Surrogate-model predictions

{"formula": "P63/mmc Dy(10-10) on R-3m B6As(10-11)", "xc": "ML-r2SCAN+rVV10", "remark": "this method failed a lab check: work of separation", "work of separation per unit area [J/m²]": 3.95}